Machine-learning estimates, not calculations

[estimated r²SCAN+rVV10] HfIr3(100) on a NiB(111) substrate: work of separation = 5.3 J/m²
[estimated r²SCAN+rVV10] F-43m ZnSe(110) on R-3m CdCl2(0001): work of separation = 0.1 J/m²
[estimated r²SCAN+rVV10] Ti9Se2(100) on a TlInS2(0001) substrate (remark: this method failed a lab check: work of separation): work of separation = 1.6 J/m²
[estimated r²SCAN+rVV10] MgAu(110) on an OsAl2(110) substrate (remark: this method failed a lab check: work of separation): work of separation = 2.6 J/m²
[estimated r²SCAN+rVV10] NbAu2(10-10) on a hexagonal MoS2(0001) substrate (remark: this method failed a lab check: work of separation): work of separation = 1.7 J/m²
[estimated r²SCAN+rVV10] TiSi2(021) (Cmcm) on a ZrGe(001) substrate: work of separation = 2.3 J/m²
[estimated r²SCAN+rVV10] Co2MnGa(100) on a MnSe(100) substrate (remark: this method failed a lab check: work of separation): work of separation = 2 J/m²
[estimated r²SCAN+rVV10] TaAs2(20-1) on a PdCoO2(01-12) substrate: work of separation = 1.6 J/m²
[estimated r²SCAN+rVV10] Pt2Si(100) on a KPrO2(0001) substrate (remark: this method failed a lab check: work of separation): work of separation = 0.6 J/m²
[estimated r²SCAN+rVV10] P63/mcm Y5Si3(0001) on P-6m2 WN(10-10): work of separation = 2.1 J/m²
[estimated r²SCAN+rVV10] cubic TaN(100) on a MnF2(100) substrate (remark: this method failed a lab check: work of separation): work of separation = 1.3 J/m²
[estimated r²SCAN+rVV10] Mn2Au(001) on a SrTiO3(110) substrate (remark: this method failed a lab check: work of separation): work of separation = 1.7 J/m²
[estimated r²SCAN+rVV10] Y2O3(110) on a CaPtO3(110) substrate: work of separation = 2.1 J/m²
[estimated r²SCAN+rVV10] Nb3Si2(111) on an Ag(111) substrate: work of separation = 2.5 J/m²
[estimated r²SCAN+rVV10] Fd-3m MgAl2O4(100) on I-42m Cu2CdGeSe4(001): work of separation = 0.9 J/m²
[estimated r²SCAN+rVV10] LaLuO3(100) on a NaHoS2(10-14) substrate: work of separation = 1 J/m²
[estimated r²SCAN+rVV10] P4/mmm NbIr(101) on P41212 SiO2(100) (remark: this method failed a lab check: work of separation): work of separation = 2.9 J/m²
[estimated r²SCAN+rVV10] Pd4S(110) on a TiW(100) [bcc (100)] substrate: work of separation = 4.9 J/m²
[estimated r²SCAN+rVV10] Cmcm LaRh(010) on C2/m NbTe2(10-1): work of separation = 1.1 J/m²
[estimated r²SCAN+rVV10] I222 Ag2BaSnS4(010) on Fm-3m Mg2Si(111): work of separation = 0.6 J/m²
[estimated r²SCAN+rVV10] Mo2N(001) on a TaRu(110) substrate: work of separation = 4.5 J/m²
[estimated r²SCAN+rVV10] P63/mmc AuSn(0001) on P42/mnm RuO2(100): work of separation = 1.4 J/m²
[estimated r²SCAN+rVV10] V3Si(100) on a CuGaO2(01-12) substrate (remark: this method failed a lab check: work of separation): work of separation = 2 J/m²
[estimated r²SCAN+rVV10] Ir2Si(001) on a ZnSiN2(100) substrate (remark: this method failed a lab check: work of separation): work of separation = 2.3 J/m²